ML estimates for possibly hypothetical materials.

crystal, symmetry, system, method, remark, result
SrO(100) [Fm-3m] deposited on Bi2Te3(0001) [R-3m], -, -, ML-r²SCAN+rVV10 with HSE06 band edges, -, valence band offset ΔEv (positive if lower in Bi2Te3) -0.08 eV
Ca(111) on GeO2(110) (rutile structure), -, -, ML-r²SCAN+rVV10, this method failed a lab check, work of separation 2.97 J m⁻²
Ge3 Nb1 Si3 Ti2 Y1, P3m1, -, ML-DFT (r2SCAN), -, ωp 2.83 eV
Sr2ZnAsN, P21/m, -, ML-r²SCAN and r²SCAN+rVV10, -, optical dielectric constant 7.60
interface of PbTiO3 with LaScO3 (substrate: KTa0.5Nb0.5O3(001)), -, -, an ML model of a dielectric-dependent hybrid + SOC, this method failed a lab check, valence band offset ΔEv (positive if lower in LaScO3) 1.05 eV
Li2 Se3 Sn1, C2/c, "(110)-oriented surface, from the bulk band edges", ML-DFT (r2SCAN), -, E_vac − E_VBM 5.77 eV
Ag5 Sr1 Zn7, Imm2, (100)-oriented surface, ML-DFT (r2SCAN), -, WF 3.82 eV
Pd(111)/MoSi2(001) stack, -, -, ML-r²SCAN+rVV10, this method failed a lab check, work of separation 4.58 J m⁻²